Estimated by a model fitted to DFT

Compound & Symmetry & System & Theory & Result \\
\hline
HfZrO4 & Pc & Br on O's site next to Lu on Zr's site, an ordered alloy & ML-predicted hybrid DFT (HSE06) & binding energy (positive if they attract) (Br_O(-1) + Lu_Zr(-1) → Br_O–Lu_Zr(-2)) 0.16 eV \\
theta-Al$_{2}$O$_{3}$ & No. 12 & pair made of a Hf-on-Al substitution and a S-on-O substitution (Hf$_{Al}$–S$_{O}$) & ML-predicted hybrid DFT (HSE06) & binding energy (positive if they attract) (Hf_Al(0) + S_O(0) → Hf_Al–S_O(0)) 0.32 eV \\
AlN & - & pair made of Li in an interstitial position and interstitial N (Li$_{i}$–N$_{i}$) & ML-estimated hybrid DFT (HSE06) & binding energy (positive if they attract) (Fermi level at the conduction band's bottom) 2.48 eV \\
4H-SiC & P63mc & Ga on Si's site next to interstitial Ni & surrogate hybrid DFT (HSE06) & binding energy (positive if they attract) (between neutral defects) 1.7 eV \\
alpha-quartz SiO$_{2}$ & No. 154 & pair made of a Li-on-Si substitution and H in an interstitial position (Li$_{Si}$–H$_{i}$) & surrogate hybrid DFT (HSE06) & binding energy (positive if they attract) (Li_Si(+1) + H_i(+1) → Li_Si–H_i(+2)) 0.8 eV \\
baddeleyite-type HfO$_{2}$ & - & pair made of a F-on-O substitution and a P-on-Hf substitution (F$_{O}$–P$_{Hf}$) & ML-estimated hybrid DFT (HSE06) & binding energy (positive if they attract) (F_O(-1) + P_Hf(-3) → F_O–P_Hf(-4)) 1.66 eV \\
GaN & - & pair made of a C-on-N substitution and a Ca-on-Ga substitution (C$_{N}$–Ca$_{Ga}$) & estimated hybrid DFT (HSE06) & binding energy (positive if they attract) (C_N(0) + Ca_Ga(-1) → C_N–Ca_Ga(-1)) 0.41 eV \\
Si & - & pair made of Bi at a substitutional site and F at a substitutional site (Bi$_{Si}$–F$_{Si}$) & ML-estimated hybrid DFT (HSE06) & binding energy (positive if they attract) (between neutral defects) 2.02 eV \\
zinc blende SiGe & No. 216 & pair made of a Be-on-Ge substitution and Cr in an interstitial position (Be$_{Ge}$–Cr$_{i}$), long-range-ordered alloy & ML-hybrid DFT (HSE06) & binding energy (positive if they attract) (Fermi level at the valence band's top) 1.72 eV \\
rutile (TiO$_{2}$) & - & pair made of a C-on-O substitution and Ni in an interstitial position (C$_{O}$–Ni$_{i}$) & surrogate hybrid DFT (HSE06) & binding energy (positive if they attract) (C_O(+3) + Ni_i(+1) → C_O–Ni_i(+4)) 0.45 eV \\